Output of a DFT surrogate for real and hypothetical materials (not calculations).

| Compound | Symmetry | System | Functional | Remark | ΔE<sub>f</sub>(q = -1) with the Fermi energy at the VBM [eV] |
|---|---|---|---|---|---|
| Ga<sub>5</sub>As<sub>3</sub>Se<sub>3</sub> | No. 25 | selenium vacancy, in the growth that favours it most | ML-r2SCAN with HSE06 band edges | further charges may be stable | 2.29 |
| TaKO<sub>2</sub> | No. 194 | oxygen vacancy, in the growth that favours it most | ML-r2SCAN with HSE06 band edges | further charges may be stable | 3.56 |